These calculated values have been blurred a little, so none is exact

Compound	Symmetry	Case	Theory	Remark	Result
alpha-Al2O3	-	nitrogen-on-oxygen substitution complexed with a zirconium-on-aluminum substitution	approximate HSE06	-	(2+/1+) defect level below the bottom of the conduction band 7 eV
diamond cubic Si	Fd-3m	S on Si's site next to interstitial Ni	approximate HSE06	-	(2+/1+) defect level below the bottom of the conduction band 0.59 eV
InGaZnO4	P2/m, no. 10	lithium-on-zinc substitution complexed with a vacancy on the gallium sublattice, compositionally ordered alloy	approximate HSE06	the host may rearrange around Li_Zn–v_Ga(-1); Li_Zn–v_Ga(-3) can rearrange into a lower defect; Li_Zn–v_Ga can rearrange into a lower defect	(1-/3-) defect level below the bottom of the conduction band 0.33 eV
HfSiO4	I41/amd	F on O's site next to interstitial H	approximate HSE06	-	(2+/0) defect level below the bottom of the conduction band 3.44 eV
rutile TiO2	-	niobium-on-titanium substitution complexed with a vacancy on the oxygen sublattice	approximate HSE06	sensitive to the host's soft mode; Nb_Ti–v_O(+3) may not be converged	(3+/0) defect level below the bottom of the conduction band -0.39 eV
cubic Sc2O3	Ia-3	N on O's site next to a vacancy of O	approximate HSE06	-	(0/1-) defect level below the bottom of the conduction band 1.03 eV
α-quartz GeO2	-	yttrium-on-germanium substitution complexed with the hydrogen interstitial	approximate HSE06	the host may rearrange around Y_Ge–H_i(-2); at or just beyond a band edge in HSE06	(0/2-) defect level below the bottom of the conduction band -0.36 eV
cubic Y2O3	-	aluminum-on-yttrium substitution complexed with a silicon-on-yttrium substitution	approximate HSE06	some electrons of Al_Y–Si_Y(-2) may be the host's own	(1-/2-) defect level below the bottom of the conduction band 0.03 eV